Estimates, from a fitted model

For each compound: ML-estimated dielectric constant; ML-estimated heat conductivity [W/(m K)]
Mg0.96Ti2V2Zn0.04O10: 14, 2.91
Si0.94Ge0.06O2: 4.7, 4.57
Bi2Mg2S5: 36, 1.08
Sr4PrB4H3O13: 10, 1.42
K2Zn2S3: 9, 1.76
Rb2TeH2O5: 7.5, 1.11
KP0.92Nb0.08O3: 6.3, 1.88
Al1.6Ga0.4S3: 9, 1.93